{"compound": "IrPtAl₂ intermetallic", "space_group": "P4/mmm", "method": "ML-r²SCAN", "formation energy [eV/atom]": -0.99}
{"compound": "Nb6Cr5Mn", "space_group": "Immm", "method": "ML-r²SCAN", "formation energy [eV/atom]": 0.13}